F-43m InSb(110) on P63/mmc WSe2(0001) by ML-r2SCAN+rVV10 with HSE06 band edges -> valence band discontinuity ΔEv (positive if higher in the film) 0.5 eV
rock-salt KF (100)/orthorhombic Ba2ZnBi2 (010) heterojunction by ML-r2SCAN+rVV10 with HSE06 band edges -> valence band discontinuity ΔEv (positive if higher in the film) -6.8 eV
rhombohedral Bi2Se3 (0001)/orthorhombic As2O5 (100) heterojunction by ML-r2SCAN+rVV10 with HSE06 band edges -> valence band discontinuity ΔEv (positive if higher in the film) 3.2 eV
P42/mnm GeO2(110) on R-3m Sb2Te3(0001) by ML-r2SCAN+rVV10 with HSE06 band edges -> valence band discontinuity ΔEv (positive if higher in the film) -3.8 eV
kesterite Cu2ZnGeTe4 (001)/ZnAs2Se6 (10-1) (C2/m) heterojunction by ML-r2SCAN+rVV10 with HSE06 band edges -> valence band discontinuity ΔEv (positive if higher in the film) 0.5 eV
cubic Mg2Sn (111)/mullite-type Bi2Al4O9 (010) heterojunction by ML-r2SCAN+rVV10 with HSE06 band edges -> valence band discontinuity ΔEv (positive if higher in the film) 3.6 eV
Ia-3 Dy2O3(110) on F-43m DyNiSb(110) by ML-r2SCAN+rVV10 with HSE06 band edges (remark: 4f levels left out) -> valence band discontinuity ΔEv (positive if higher in the film) -3.8 eV
Pnna GeAsSe(001) on F-43m BN(110) by ML-r2SCAN+rVV10 with HSE06 band edges -> valence band discontinuity ΔEv (positive if higher in the film) 1.7 eV
Pnma SrY2O4(100) on I-42d CuGaS2(101) by ML-r2SCAN+rVV10 with HSE06 band edges -> valence band discontinuity ΔEv (positive if higher in the film) -1.0 eV
cubic KBr (100)/rhombohedral LaAlO3 (0001) heterojunction by ML-r2SCAN+rVV10 with HSE06 band edges -> valence band discontinuity ΔEv (positive if higher in the film) 0.5 eV
I-4 Cu2ZnSnS4(100) on F-43m GaAs(110) by ML-r2SCAN+rVV10 with HSE06 band edges -> valence band discontinuity ΔEv (positive if higher in the film) -0.4 eV
cubic GeTe (100)/tetragonal AlInAs2 (100) [zincblende (110)] heterojunction, fit 2 by ML-r2SCAN+rVV10 with HSE06 band edges -> valence band discontinuity ΔEv (positive if higher in the film) 0.8 eV
tetragonal AlGaAs2 (100) [zincblende (110)]/zinc-blende ZnTe (110) heterojunction by ML-r2SCAN+rVV10 with HSE06 band edges -> valence band discontinuity ΔEv (positive if higher in the film) 0.1 eV
rhombohedral B6As (0001)/cubic Si (111) heterojunction, fit 2 by ML-r2SCAN+rVV10 with HSE06 band edges -> valence band discontinuity ΔEv (positive if higher in the film) -1.5 eV
cubic In2O3 (110)/scheelite-type CaZnF4 (101) heterojunction by ML-r2SCAN+rVV10 with HSE06 band edges -> valence band discontinuity ΔEv (positive if higher in the film) 2.2 eV
monoclinic BiVO4 (010)/enargite Cu3AsS4 (110) heterojunction by ML-r2SCAN+rVV10 with HSE06 band edges -> valence band discontinuity ΔEv (positive if higher in the film) -2.1 eV